Estimated by a model fitted to DFT

When Ag migration by the interstitial mechanism in Al2O3 (space group R-3c) (corundum, charge 0) is calculated with ML-predicted HSE06 hybrid DFT, the migration barrier is 1.33 eV.
When a C antisite on the Si site paired with F on the Si site in 4H-SiC is calculated with ML-estimated HSE06 hybrid DFT, the pairing energy (C(Si)^{0} + F(Si)^{-1} → (C(Si)-F(Si))^{-1}, positive means attraction) is 0.99 eV.
We ran ML-estimated HSE06 hybrid DFT on Ag on the B site paired with an interstitial H atom in cubic BAs (remark: shallow levels aren't counted) and found that its acceptor ionization energy (0/-1) is 0.64 eV.
We ran ML-HSE06 hybrid DFT on Sc on Ga's site next to interstitial F in β-Ga2O3 (space group C2/m) (remark: shallow levels aren't counted) and found that its acceptor ionization energy (0/-1) is 1.26 eV.
When Na on the Hf site paired with an interstitial F atom in HfZrO4 (space group #7) (atomically ordered alloy) is calculated with ML-HSE06 hybrid DFT (remark: shallow levels aren't counted), the (-2/-4) CTL above the VBM is 2.13 eV.
When diffusion of interstitial Si in C (space group #227) (diamond-cubic, q = -2) is calculated with ML-predicted r2SCAN meta-GGA, the migration barrier is 2.8 eV.
When Se on Si's site next to interstitial K in zinc-blende SiGe (space group F-43m) (an ordered alloy) is calculated with surrogate HSE06 hybrid DFT (remark: shallow levels aren't counted), the acceptor ionization energy (0/-1) is 1.09 eV.
We ran surrogate HSE06 hybrid DFT on an interstitial Cl atom paired with an interstitial Mn atom in diamond cubic Si and found that its pairing energy (Cl(i)^{0} + Mn(i)^{0} → (Cl(i)-Mn(i))^{0}, positive means attraction) is 1.31 eV.
We ran estimated r2SCAN meta-GGA on diffusion of interstitial S in CaF2 (space group #225) (fluorite-type, q = -2) and found that its migration barrier is 0.92 eV.
We ran estimated r2SCAN meta-GGA on diffusion of interstitial Sb in GeO2 (space group #152) (α-quartz, q = +5) and found that its migration barrier is 1.67 eV.
When diffusion of interstitial Co in LiTaO3 (space group #161) (rhombohedral, q = +2) is calculated with ML-r2SCAN meta-GGA, the migration barrier is 1.52 eV.
When an interstitial K atom paired with an interstitial Na atom in α-quartz SiO2 is calculated with ML-HSE06 hybrid DFT, the pairing energy (Fermi level at the conduction band minimum, positive means attraction) is -0.07 eV.